ML estimates for real and hypothetical materials (not simulated directly)

## Cs2Y3BO4N2 in R-3m, Co on B's site
ML-r2SCAN with HSE06 band edges results
remark: further charges may be stable
ε(0/-) − Ev: 1.91 eV